Surrogate-model predictions

surrogate r²SCAN+rVV10 run on P63/m Nb3Te4(10-10) on I41/a CaWO4(001) (remark: this method failed a lab check: work of separation) finished: work of separation = 0.84 J m-2